Machine-learning estimates, not calculations

surrogate r²SCAN+rVV10 predicts that Fm-3m Rh(110) on Fm-3m Pd(111) has a work of separation of 3.9 J/m².
surrogate r²SCAN+rVV10 predicts that a film of hexagonal NbB$_2$(0001) on cubic SrO(100) (remark: this method failed a lab check: work of separation) has a work of separation of 1.2 J/m².
surrogate r²SCAN+rVV10 predicts that Fm-3m ScSb(100) on I41/a BaMoO4(101) (remark: this method failed a lab check: work of separation) has a work of separation of 0.5 J/m².
surrogate r²SCAN+rVV10 gives a film of cubic MgAg(110) on hexagonal InGaO$_3$(10$\bar{1}$2) (remark: this method failed a lab check: work of separation) a work of separation of 2.2 J/m².
surrogate r²SCAN+rVV10 predicts that a film of CaCu5-type YCo$_5$(10$\bar{1}$0) on cubic Cu$_3$Au(100) has a work of separation of 3.6 J/m².
surrogate r²SCAN+rVV10 predicts that a film of α-CdP$_2$(100) on tetragonal Si$_3$Ge(112) [diamond structure (110)] has a work of separation of 1.4 J/m².
surrogate r²SCAN+rVV10 predicts that a film of hexagonal Zr$_5$Al$_3$C(10$\bar{1}$1) on β-Mo$_2$N(101) has a work of separation of 4.5 J/m².
surrogate r²SCAN+rVV10 gives a film of rock-salt LiF(100) on cubic RbF(100) a work of separation of 0.3 J/m².
surrogate r²SCAN+rVV10 predicts that CuPd(110) on Ni2Si(100) (Co2Si structure) (remark: this method has passed no lab check, and failed one on pairs that react) has a work of separation of 3.6 J/m².
surrogate r²SCAN+rVV10 predicts that a film of cubic NbO(110) on cubic BaNbO$_3$(110) has a work of separation of 2.4 J/m².
surrogate r²SCAN+rVV10 predicts that a film of fcc Pd(111) on Pu2C3-type Y$_2$C$_3$(110) has a work of separation of 3.4 J/m².
surrogate r²SCAN+rVV10 gives a film of tetragonal NbAs(001) on trigonal TiS$_2$(0001) (remark: this method failed a lab check: work of separation) a work of separation of 2.7 J/m².